Estimated by a model fitted to DFT

When Im-3m V(100) on Pm-3m TbZn(110) is calculated with ML-r2SCAN+rVV10, the work of separation is 3.2 J/m². When the TiAl(101)/Co-terminated FeSi-type CoSi(111) interface is calculated with ML-r2SCAN+rVV10 (remark: this method has passed no lab check, and failed one on pairs that react), the work of separation is 3.5 J/m². We ran ML-r2SCAN+rVV10 on fcc Cu(100) with a fcc Ag(111) overlayer and found that its work of separation is 2.8 J/m². When P63/mmc Ti(0001) on C2/m Pt3Si(10-1) is calculated with ML-r2SCAN+rVV10, the work of separation is 5.1 J/m². When PbFCl-type BaHCl(001) with a cubic ZnGa2O4(100) overlayer is calculated with ML-r2SCAN+rVV10, the work of separation is 1 J/m². We ran ML-r2SCAN+rVV10 on tetragonal TiAlN2(001) [rock salt (100)] with a C15 ScNi2(100) overlayer and found that its work of separation is 2.9 J/m². We ran ML-r2SCAN+rVV10 on P-6m2 NbN(10-10) on P-3m1 TiS2(0001) (remark: this method failed a lab check: work of separation) and found that its work of separation is 0.5 J/m². When Pnma TiB(210) on Fd-3m NdMg2(110) is calculated with ML-r2SCAN+rVV10, the work of separation is 2.4 J/m². When orthorhombic ZrSi(010) with an orthorhombic Zr2Se(100) overlayer is calculated with ML-r2SCAN+rVV10, the work of separation is 1.8 J/m². When I4/mmm TiGa3(101) on R-3m NaInSe2(11-20) is calculated with ML-r2SCAN+rVV10 (remark: this method failed a lab check: work of separation), the work of separation is 1.4 J/m². We ran ML-r2SCAN+rVV10 on Fm-3m NiO(100) on P4/nmm LaSF(001) and found that its work of separation is 0.7 J/m². When Pm-3n Mo3Si(100) on P63mc CdBr2(0001) [4H polytype] is calculated with ML-r2SCAN+rVV10 (remark: this method failed a lab check: work of separation), the work of separation is 0.6 J/m². We ran ML-r2SCAN+rVV10 on hexagonal InN(10-10) with a tetragonal Bi2O2Te(112) overlayer and found that its work of separation is 1.5 J/m². When Pnma IrSi(011) on P63mc InN(10-10) is calculated with ML-r2SCAN+rVV10 (remark: this method failed a lab check: work of separation), the work of separation is 3.1 J/m². When the Cd(0001)/scheelite-type CaMoO4(112) interface is calculated with ML-r2SCAN+rVV10 (remark: this method failed a lab check: a work of adhesion's change between two substrates), the work of separation is 0.4 J/m². When tetragonal V3B2(201) with a hexagonal PtSn(10-10) overlayer is calculated with ML-r2SCAN+rVV10, the work of separation is 3 J/m². When Cmcm CrB(111) on P-3m1 CaMg2Sb2(0001) is calculated with ML-r2SCAN+rVV10 (remark: this method failed a lab check: work of separation), the work of separation is 1.5 J/m². When Fe(110) on RhSi(001) (FeSi structure) is calculated with ML-r2SCAN+rVV10 (remark: this method has passed no lab check, and failed one on pairs that react), the work of separation is 3.7 J/m². We ran ML-r2SCAN+rVV10 on P63/mcm Hf5Al3N(10-10) on Pnma SrGd2O4(001) (remark: this method failed a lab check: work of separation) and found that its work of separation is 1.8 J/m². When monoclinic Ga2Se3(010) with an orthorhombic Sb2S3(100) overlayer is calculated with ML-r2SCAN+rVV10, the work of separation is 0.3 J/m². When Au(001) on SrVO3(110) (cubic perovskite structure) is calculated with ML-r2SCAN+rVV10 (remark: this method has passed no lab check, and failed one on pairs that react), the work of separation is 0.9 J/m². When Pa-3 PdAs2(100) on Pm-3m ZrIr3(100) is calculated with ML-r2SCAN+rVV10, the work of separation is 3.3 J/m². We ran ML-r2SCAN+rVV10 on the Re(0001)/anti-rutile-type Ti2N(110) interface (remark: this method has passed no lab check, and failed one on pairs that react) and found that its work of separation is 3.8 J/m². When cubic TlBr(100) with a tetragonal TiAl(101) overlayer is calculated with ML-r2SCAN+rVV10 (remark: this method failed a lab check: work of separation), the work of separation is 0.7 J/m². We ran ML-r2SCAN+rVV10 on tetragonal TaAs(001) with a cubic TmAu(111) overlayer and found that its work of separation is 3 J/m². We ran ML-r2SCAN+rVV10 on cubic Fe4N(111) with a cubic YMg(100) overlayer and found that its work of separation is 3.2 J/m². When Pnma Ir2Si(001) on C2/c CaGa4O7(110) is calculated with ML-r2SCAN+rVV10 (remark: this method failed a lab check: work of separation), the work of separation is 2 J/m². When monoclinic CoGe(100) with an orthorhombic W2C(010) overlayer is calculated with ML-r2SCAN+rVV10, the work of separation is 4.2 J/m². We ran ML-r2SCAN+rVV10 on hexagonal PtSb(10-10) with a hexagonal Nb2GaC(0001) overlayer and found that its work of separation is 3.3 J/m². When trigonal ZrS2(0001) with a hexagonal La(0001) overlayer is calculated with ML-r2SCAN+rVV10 (remark: this method failed a lab check: work of separation), the work of separation is 2.3 J/m². We ran ML-r2SCAN+rVV10 on C2/m SrBi2O4(100) on Pmn21 Cu2ZnSiS4(010) and found that its work of separation is 0.3 J/m². When rhombohedral Ni3S2(10-11) with an α-Pt2Si(101) overlayer is calculated with ML-r2SCAN+rVV10, the work of separation is 1.7 J/m².